- orthorhombic In3Ni3Ga [Cmcm]: ML-DFT (r2SCAN) interband ε_2 at 2 eV 15.6
- orthorhombic La2Rh3Bi5 [Cmc21]: ML-r²SCAN+rVV10 highest plasma frequency ω_p in any direction 2.49 eV
- BaV2O4 [P21/c]: ML-DFT (r2SCAN) energy change from FM to the most stable non-FM ordering -23 meV per magnetic atom
- NbB/InP(110) interface: ML-r²SCAN with HSE06 band edges (remark: this method failed a lab check) p-type barrier height 1.01 eV
- monoclinic Ba2ZnB2Se6 [C2/m]: ML-r²SCAN + spin-orbit coupling α (VB spin splitting) 0.0000 eV Å
- Sc2PtSb3 [P-4m2]: ML-DFT (r2SCAN) 11 component of the elastic stiffness tensor in Voigt notation 134 GPa
- orthorhombic CdIn6HgS11 [Pmc21]: ML-DFT (r2SCAN) maximum thickness-shear electromechanical coupling coefficient k² 2.8 %
- monoclinic K2Li2PbO4 [C2/m]: ML-DFT (r2SCAN) highest infrared intensity among the vibrational modes 1000 km/mol